Values estimated by a neural network for possibly hypothetical materials (not calculations)

- ReB2 on CdSe(0001): ML-r²SCAN with HSE06 band edges (remark: this method failed a lab check) electron barrier -0.5 eV
- TaB2 on SiGe(001): ML-r²SCAN with HSE06 band edges (remark: this method failed a lab check) electron barrier 0.7 eV
- HfSn on GaN(000-1): ML-r²SCAN with HSE06 band edges (remark: this method failed a lab check) electron barrier 0.8 eV
- PtAl2 on Ge(110): ML-r²SCAN with HSE06 band edges (remark: this method failed a lab check) electron barrier 0.6 eV
- Ti2N on SiGe(110): ML-r²SCAN with HSE06 band edges (remark: this method failed a lab check) electron barrier 0.6 eV
- La2Sn5 on 4H-SiC(0001): ML-r²SCAN with HSE06 band edges (remark: this method failed a lab check) electron barrier 1.3 eV
- Ta5B6 on ZnO(0001): ML-r²SCAN with HSE06 band edges (remark: this method failed a lab check) electron barrier -0.6 eV
- WB2 on H-terminated diamond(110): ML-r²SCAN with HSE06 band edges (remark: this method failed a lab check) electron barrier 4.9 eV
- WRh3 on 4H-SiC(0001): ML-r²SCAN with HSE06 band edges (remark: this method failed a lab check) electron barrier 1.8 eV
- Ta on 6H-SiC(000-1): ML-r²SCAN with HSE06 band edges (remark: this method failed a lab check) electron barrier 0.6 eV
- Ti3AlC2 on 3C-SiC(110): ML-r²SCAN with HSE06 band edges (remark: this method failed a lab check) electron barrier 0.5 eV
- ZrN on ZnO(000-1): ML-r²SCAN with HSE06 band edges (remark: this method failed a lab check) electron barrier 0.0 eV
- IrO2 on Ge(111): ML-r²SCAN with HSE06 band edges (remark: this method failed a lab check) electron barrier 0.5 eV
- RuB2 on 3C-SiC(100): ML-r²SCAN with HSE06 band edges (remark: this method failed a lab check) electron barrier 0.6 eV
- VN on 6H-SiC(0001): ML-r²SCAN with HSE06 band edges (remark: this method failed a lab check) electron barrier 1.6 eV
- CaAg on AlGaSb2(001): ML-r²SCAN with HSE06 band edges (remark: this method failed a lab check) electron barrier 0.1 eV